Compound & Symmetry & Case & Functional & Remark & Trap level E_t − E_v (0/-) [eV] \\
\hline
K10Ge4O13 & P-1 & Cl on O's site & ML-DD-RSH-CAM & further charges may be stable & 5.72 \\
dysprosium(III) oxide & C2/m, #12 & substitutional Mg on the Dy site (Mg_Dy) & ML-r²SCAN with HSE06 band edges & further charges may be stable; 4f levels left out & 0.90 \\
copper(I) gallium oxide & R-3m, #166 & substitutional C on the O site (C_O) & ML-HSE & further charges may be stable & 1.17 \\
gallium monophosphide & P63mc, #186 & Ga monovacancy (V_Ga) & ML-r²SCAN & further charges may be stable & 0.48 \\
carborundum & F-43m, #216 & substitutional Ti on the C site (Ti_C) & ML-r²SCAN with HSE06 band edges & further charges may be stable & 2.27 \\
Ag2NbO2(SbO4) & P-1, #2 & Sb monovacancy (V_Sb) & ML-HSE & further charges may be stable & 0.68 \\
Mg8UO4(SO4)7 & Cmm2 & interstitial O & ML-r²SCAN with HSE06 band edges & further charges may be stable & 2.72 \\
majindeite (Mg2Mo3O8) & - & substitutional Nb on the Mo site (Nb_Mo) & ML-r²SCAN with HSE06 band edges & further charges may be stable & 1.77 \\
thorium oxide selenide & P4/nmm, #129 & substitutional Sc on the Th site (Sc_Th) & ML-r²SCAN with HSE06 band edges & further charges may be stable & 0.00 \\
Ba2Y3MgGa3Ag6Te15 & I-4, #82 & Ga monovacancy (V_Ga) & ML-r²SCAN+rVV10 with HSE06 band edges & further charges may be stable & 0.18 \\
GaAl4Sb5 & I-4, #82 & Sb monovacancy (V_Sb) & ML-DD-RSH-CAM & further charges may be stable & 0.84 \\
LiMnP & Pbam, #55 & P on the Mn site (P_Mn) & ML-DD-RSH-CAM & further charges may be stable & 1.28 \\
BaCd3O4 & P-43m, #215 & substitutional Ce on the Ba site (Ce_Ba) & ML-r²SCAN with HSE06 band edges & further charges may be stable & 2.31 \\
ZnZrP2 & P3m1, #156 & P monovacancy (V_P) & ML-HSE & further charges may be stable & 0.77 \\
Sr2Bi2O7 & Imma, #74 & substitutional Li on the Sr site (Li_Sr) & ML-DD-RSH-CAM & further charges may be stable & 1.76 \\
ZnSn2O5 & Cmcm & Sb on Sn's site & ML-HSE & further charges may be stable & 3.07 \\
Y2(GeN2)3 & R-3c, #167 & substitutional Zr on the Y site (Zr_Y) & ML-r²SCAN with HSE06 band edges & further charges may be stable & 3.41 \\
Ca4CN4 & P21/c, #14 & C on the N site (C_N) & ML-r²SCAN with HSE06 band edges & further charges may be stable & 1.32 \\
Ag3TaSe2S2 & Cmm2, #35 & S monovacancy (V_S) & ML-HSE & further charges may be stable & 2.42 \\
Y2AsPO8 & Pbam & interstitial O & ML-r²SCAN with HSE06 band edges & further charges may be stable & 2.59 \\
Cd3Al2Se6 & R3 & Se vacancy & ML-DD-RSH-CAM & further charges may be stable & 2.78 \\
KAlS3 & P21/c, #14 & Al monovacancy (V_Al) & ML-r²SCAN+rVV10 with HSE06 band edges & further charges may be stable & 1.12 \\
ZnAl3ON3 & P1, #1 & substitutional Cd on the Zn site (Cd_Zn) & ML-r²SCAN with HSE06 band edges & further charges may be stable & 4.39 \\
Y4O5 & C2 & interstitial Y & ML-r²SCAN with HSE06 band edges & further charges may be stable & 1.33 \\
BaP10 & Cmc21, #36 & substitutional N on the P site (N_P) & ML-HSE & further charges may be stable & 1.87 \\
iridium triphosphide & Im-3, #204 & substitutional S on the P site (S_P) & ML-HSE & further charges may be stable & 0.14 \\
zinc blende magnesium monosulfide & - & substitutional Li on the Mg site (Li_Mg) & ML-r²SCAN with HSE06 band edges & further charges may be stable & 1.43 \\
CaMg5InS7 & Fddd, #70 & Ca on the S site (Ca_S) & ML-r²SCAN+rVV10 with HSE06 band edges & further charges may be stable & 1.07 \\
Bi2MgSe4 & R-3m & Sn on Bi's site & ML-HSE & further charges may be stable & 0.49 \\
CsK2Ho(PO4)2 & P-3m1, #164 & substitutional Zr on the Ho site (Zr_Ho) & ML-HSE & further charges may be stable; 4f levels left out & 6.45 \\
SrGeTeO6 & P-6c2, #188 & substitutional N on the O site (N_O) & ML-r²SCAN with HSE06 band edges & further charges may be stable & 3.07 \\
Tb3CuSiSe7 & P63, #173 & substitutional N on the Se site (N_Se) & ML-r²SCAN with HSE06 band edges & further charges may be stable; 4f levels left out & 0.31 \\